Output of a DFT surrogate for real and hypothetical materials (not simulated directly)

Crystal	Method	Remark	VBO (β-In0.25Ga1.75O3 − β-AlIn0.25Ga0.75O3) [eV]
β-(InxGa1−x)2O3 (x = 0.125)/β-AlInxGa1−xO3 (x = 0.25) heterojunction on a (001) β-Al0.75In0.25GaO3 substrate	an ML model of a dielectric-dependent hybrid with spin–orbit coupling	this method failed a lab check	0.15